Surrogate-model predictions

We ran ML-estimated r²SCAN+rVV10 on F-43m GaSb(111)A on F-43m InP(111)A and found that its work of separation W_sep is 1.73 J m⁻².
We ran ML-estimated r²SCAN+rVV10 on Ti3InN(100) covered by YIr2(100) and found that its work of separation W_sep is 3.83 J m⁻².
When FePt(001) covered by NiGe(011) is calculated with ML-estimated r²SCAN+rVV10, the work of separation W_sep is 3.05 J m⁻².
We ran ML-estimated r²SCAN+rVV10 on cubic CuI(110) covered by YSb(100) (remark: this method failed a lab check: work of separation) and found that its work of separation W_sep is 0.42 J m⁻².
When Au(111) covered by TbHg(110) is calculated with ML-estimated r²SCAN+rVV10, the work of separation W_sep is 2.67 J m⁻².
When Li2CeP2(0001) covered by ScTe(10-10) is calculated with ML-estimated r²SCAN+rVV10 (remark: this method failed a lab check: work of separation), the work of separation W_sep is 0.34 J m⁻².
When Sc3InN(100) covered by Fe2B(001) is calculated with ML-estimated r²SCAN+rVV10, the work of separation W_sep is 3.22 J m⁻².
We ran ML-estimated r²SCAN+rVV10 on Rh(001) on top of TaB(101) (remark: this method has passed no lab check, and failed one on pairs that react) and found that its work of separation W_sep is 5.21 J m⁻².
We ran ML-estimated r²SCAN+rVV10 on Zr3Te(100) covered by tetragonal MoO2(001) and found that its work of separation W_sep is 2.93 J m⁻².
We ran ML-estimated r²SCAN+rVV10 on P4/mbm Hf3Si2(100) on Fd-3m ZnAl2O4(100) (remark: this method failed a lab check: work of separation) and found that its work of separation W_sep is 2.83 J m⁻².
We ran ML-estimated r²SCAN+rVV10 on Pd5B2(100) covered by ZrTe(10-11) and found that its work of separation W_sep is 3.03 J m⁻².
When BiInO3(010) covered by LaScO3(001) is calculated with ML-estimated r²SCAN+rVV10, the work of separation W_sep is 2.68 J m⁻².
When Na(110) on top of YSi(010) is calculated with ML-estimated r²SCAN+rVV10 (remark: this method has passed no lab check, and failed one on pairs that react), the work of separation W_sep is 0.68 J m⁻².
When Li(110) on SrMoO3(110) (cubic perovskite structure) is calculated with ML-estimated r²SCAN+rVV10 (remark: this method has passed no lab check, and failed one on pairs that react), the work of separation W_sep is 1.61 J m⁻².
When Pd3Sn(111) covered by hexagonal La(0001) is calculated with ML-estimated r²SCAN+rVV10, the work of separation W_sep is 2.93 J m⁻².
We ran ML-estimated r²SCAN+rVV10 on Pm-3n Nb3Ge(110) on P4/mmm K2PtCl4(001) (remark: this method failed a lab check: work of separation) and found that its work of separation W_sep is 1.73 J m⁻².
We ran ML-estimated r²SCAN+rVV10 on Pd13Te3(100) covered by WSi2(001) and found that its work of separation W_sep is 3.94 J m⁻².
When Ba2SnO4(001) covered by Ba2ZnAs2(010) is calculated with ML-estimated r²SCAN+rVV10, the work of separation W_sep is 0.5 J m⁻².
We ran ML-estimated r²SCAN+rVV10 on P63/mmc Er(10-10) on R-3m B6O(01-12) (remark: this method failed a lab check: work of separation) and found that its work of separation W_sep is 4.04 J m⁻².
When Si(111) covered by NdGa2(0001) is calculated with ML-estimated r²SCAN+rVV10 (remark: this method failed a lab check: work of separation), the work of separation W_sep is 2.81 J m⁻².
We ran ML-estimated r²SCAN+rVV10 on LaS(100) covered by Au(111) and found that its work of separation W_sep is 1.92 J m⁻².
We ran ML-estimated r²SCAN+rVV10 on La2O2Se(0001) covered by PtIn2(111) (remark: this method failed a lab check: work of separation) and found that its work of separation W_sep is 0.71 J m⁻².
When Si(110) covered by InTe(111) is calculated with ML-estimated r²SCAN+rVV10 (remark: this method failed a lab check: work of separation), the work of separation W_sep is 1.51 J m⁻².
We ran ML-estimated r²SCAN+rVV10 on P63/mmc TaS2(0001) on P4/mbm Nb3B2(100) and found that its work of separation W_sep is 2.26 J m⁻².